Estimates for ideal, clean interfaces

BaCu2S2 (100) covered by BaSnO3 (100); ML-r²SCAN+rVV10; work of interfacial separation 1.47 J m⁻²
P4/mbm Ta3B2(100) on I-4 Ni3P(110); ML-r²SCAN+rVV10; work of interfacial separation 4.08 J m⁻²
R-3c CaCO3(10-14) on Pnma YScO3(110); ML-r²SCAN+rVV10; work of interfacial separation 1.14 J m⁻²
YZn (111) covered by Dy (10-10); ML-r²SCAN+rVV10; work of interfacial separation 2.31 J m⁻²
SrIn2P2 (0001) covered by ZrGeO4 (001); ML-r²SCAN+rVV10; work of interfacial separation 1.25 J m⁻²
NiGe (001) covered by Pd (100); ML-r²SCAN+rVV10; work of interfacial separation 3.6 J m⁻²
P63/mmc Cr2AlC(0001) on Pm-3m TbHg(100); ML-r²SCAN+rVV10; work of interfacial separation 3.62 J m⁻²
rhombohedral InSe (0001) covered by trigonal La2O3 (0001); ML-r²SCAN+rVV10; work of interfacial separation 0.42 J m⁻²